tetragonal Li2CaP4O12 (P4/nbm) by ML-r2SCAN -> width of the widest forbidden frequency range between phonon bands 92 cm-1
orthorhombic Si6Rh5Ag (Immm) by ML-r2SCAN -> dip reflectivity R_dip 42.2 %
rhombohedral SrIrSi2 (R3m) by ML-r2SCAN -> lowest volume plasmon energy Ep 15.8 eV
Ba5In4Se4S7 (Imm2) by ML-r²SCAN+rVV10 and r²SCAN -> average LO phonon energy 22.6 meV